Surrogate-model predictions

zinc-blende GaAs, O on As's site next to P on Ga's site / estimated HSE06 (remark: shallow levels aren't counted) / thermodynamic +1/-1 level above the valence band 1.21 eV
monoclinic ZrO2 (P21/c), Re_Zr-Sn_Zr pair / ML-HSE06 (remark: shallow levels aren't counted) / ε(0/-2) − E_V 4.16 eV
InGaZnO4 (P2/m), B in place of one Ga atom paired with substitutional Zn on the Ga sublattice, an ordered alloy / ML-predicted HSE06 (remark: shallow levels aren't counted) / position of the +1/0 level above the VBM 0.3 eV
Hf0.5Zr0.5O2 in hafnia's polar orthorhombic form, with Hf and Zr in alternate (001) planes, Al substituting for Zr with the Te_O substitutional defect as its nearest neighbour / ML-predicted HSE06 (remark: shallow levels aren't counted) / ε(-1/-3) − E_V 5.54 eV
hexagonal GaN, Mn_i interstitial beside an extra, interstitial Be atom / surrogate HSE06 (remark: shallow levels aren't counted) / transition level above valence band (+1/0) 3.03 eV
rutile SnO2, C on the Sn sublattice adjacent to the Ca-on-Sn substitution / ML-HSE06 (remark: shallow levels aren't counted) / transition level above valence band (-1/-2) 1.71 eV
silicon, Pd atom occupying a Si site next to a Se_Si substitution / ML-predicted HSE06 (remark: shallow levels aren't counted) / energy of the +2/+1 transition above the valence band top 0.26 eV
wurtzite ZnO, Y on the Zn sublattice in the first coordination shell of H at an interstitial site / surrogate HSE06 (remark: shallow levels aren't counted) / +2/0 level, VBM-referenced 2.45 eV